P4/mcc NbTe4(110) on Fm-3m NaBr(110) by ML-r²SCAN+rVV10 (remark: this method failed a lab check) -> work of separation 0.26 J/m²
CuMgMo2N3 (R-3m, #166) by ML-r²SCAN -> phonon-limited resistivity at 300 K 60 μΩ cm
RuO2 on Ge(110) by ML-r²SCAN with HSE06 band edges (remark: this method failed a lab check) -> electron barrier 0.46 eV
P16H13BrN2O2 (P-1, #2) by ML-HSE06 -> estimated band gap 3.33 eV